Zn₃CuY (I4mm)
functional: ML-r2SCAN
electron-phonon resistivity at 300 K: 15.9 μΩ-cm

Fe3Co4Ga (P-4m2)
functional: ML-r2SCAN
plasma energy: 5.94 eV

Pd, dilute Bi dopant
functional: ML-r2SCAN
solution energy E_sol (elemental solute reference): -0.96 eV

NaNbO₃/NaTaO₃ heterostructure on a (001) KTaO₃ substrate
functional: an ML model of a dielectric-dependent hybrid + spin-orbit coupling
remark: this method failed a lab check
barrier height for electrons going from NaNbO₃ to NaTaO₃: 0.71 eV